Throughout this document, values are a machine-learned model's estimates of what the named functional would produce, not calculations or measurements. Some random noise has been added.

Checked the ML-predicted HSE06 pair binding energy for a single Se vacancy in 1L molybdenum diselenide after capturing an adsorbed lithium atom (remark: all defects neutral) and got 1.86 eV.
For the interface segregation energy (lowest-energy interface site minus semiconductor bulk site) of substitutional carbon at the interface of Hf₅Si₃ on germanium(110) (remark: an idealized interface), ML-predicted r2SCAN yields about -2.0 eV.
Using ML-predicted r2SCAN, we find that the relaxed work of separation for the cobalt(0001)/β-gallia-type gallium oxide (100) boundary decorated with 7.6e14 nitrogen atoms per square centimetre (remark: not checked against measurements) is about 0.08 J m⁻².
For a pair made of an interstitial Mo atom and Br on a lattice site in diamond-cubic germanium, ML-predicted HSE06 gives the binding energy of the complex (energy cost of separating the pair) for neutral pair from neutral constituents as about 1.88 eV.
